At the ML-HSE06 hybrid DFT level, interstitial H in Cu6Zn3Sn3Se4S8 (space group Cm) (remark: further charges may be stable) shows a (+1/0) donor level above the valence band of 0.90 eV.
At the ML-r2SCAN meta-GGA level, RbHB$_2$P$_2$O$_9$ (space group P2$_1$/c, no. 14) shows a compression modulus of 40.1 GPa.
According to ML-r2SCAN+rVV10, Fr2NbAlGaIrSe8 (space group P-1) has a hole effective mass m$_h$* of 2.12 m₀.
At the ML-r2SCAN meta-GGA level, a neutral N vacancy in SrWN3 (space group P21/c) (N-rich) shows a defect formation enthalpy ΔH$_f$ of 0.52 eV.
At the ML-r2SCAN+rVV10 level, two-layer RbCSeO$_3$F$_3$ (remark: this method failed a lab check) shows an interlayer separation energy of 0.165 J/m^2.
According to ML-r2SCAN meta-GGA, ScNbFeAl$_3$ (space group P-3m1, no. 164) has a compression modulus of 124 GPa.
According to ML-r2SCAN meta-GGA, Fe$_4$Ga$_2$O$_9$ (0001) (space group P-3c1, no. 165) has an ionization energy of 5.44 eV.
At the ML-r2SCAN+rVV10 level, RbPaO3 (space group Pm-3m) shows a hole effective mass m$_h$* of 1.07 m₀.
At the ML-r2SCAN+U level, Na$_3$Lu$_2$Ga$_4$Fe$_4$Ag$_3$O$_{24}$ (space group C2/m, no. 12) shows an electron effective mass of 2.10 m₀.
According to ML-r2SCAN+rVV10, Sc$_{13}$Os$_3$Te$_8$ (space group P-4n2, no. 118) has an estimated band gap of 0.00 eV.
According to ML-r2SCAN+U, MnSnF$_4$ (401) (space group C2/m, no. 12) has a surface energy σ of 0.26 J/m^2.
According to ML-r2SCAN+rVV10, amorphous Ge18P12As42Se28 (remark: a learned potential made the glass) has a formation energy relative to the pure elements of 0.02 eV/atom.